ML-r2SCAN+U predicts that Mn₃Mg₂O₈ (space group P6₃mc) has an electron effective mass along the c axis of 3 m₀.

ML-DFT (r2SCAN) gives AlBaAsO (space group Cmcm) an electron effective mass along the c axis of 0.4 m₀.

ML-r2SCAN+rVV10 gives Cs2ZrIBr5 (space group I4mm) an electron effective mass along the c axis of 2.2 m₀.

ML-r2SCAN+rVV10 gives ordered Hf₀.₅Zr₀.₅Ag₄Te₂S₂ (space group P2₁/c) an electron effective mass along the c axis of 0.5 m₀.

ML-r2SCAN+rVV10 predicts that BiCeSe₃ (space group P1̄) has an electron effective mass along the c axis of 2.7 m₀.

ML-r2SCAN+U predicts that Ni3Mo4O15 (space group Cc) has an electron effective mass along the c axis of 10 m₀.

ML-DFT (r2SCAN) gives RbNa2YV2O8 (space group P-3m1) an electron effective mass along the c axis of 4 m₀.

ML-r2SCAN+U predicts that Rb₆NClO₈ (space group Cmcm) has an electron effective mass along the c axis of 7 m₀.

ML-DFT (r2SCAN) gives CuNaLa₂O₂S₂ (space group P4̄m2) an electron effective mass along the c axis of 1.4 m₀.

ML-r2SCAN+U gives GaNiAg₂F₇ weberite an electron effective mass along the c axis of 0.5 m₀.

ML-DFT (r2SCAN) gives Cd₂ZnTeO₆ (space group P1) an electron effective mass along the c axis of 0.23 m₀.

ML-r2SCAN+U gives MoAcO₄ (space group P4₁22) an electron effective mass along the c axis of 5 m₀.

ML-r2SCAN+rVV10 gives Ba6SiSn3As8 (space group C2/c) an electron effective mass along the c axis of 0.6 m₀.

ML-r2SCAN+U gives MnNaCsO₂ (space group Cccm) an electron effective mass along the c axis of 0.4 m₀.

ML-r2SCAN+rVV10 gives Sn₂Hg₃Ag₄Se₉ (space group P1) an electron effective mass along the c axis of 0.08 m₀.

ML-DFT (r2SCAN) gives ErNb₃P₆O₂₄ (space group R3) an electron effective mass along the c axis of 7 m₀.